Machine-learning estimates, not calculations

NaO(0001)/WS₂(0001) stack by surrogate r2SCAN+rVV10 => work of separation 0.37 J/m²
TbTe(100)/MgAg(100) stack by surrogate r2SCAN+rVV10 => work of separation 1.05 J/m²
CdF₂(110)/CaH₂(001) stack by surrogate r2SCAN+rVV10 => work of separation 1.38 J/m²
HfTe₂(0001)/BaCO₃(100) stack by surrogate r2SCAN+rVV10 (remark: this method failed a lab check: work of separation) => work of separation 0.28 J/m²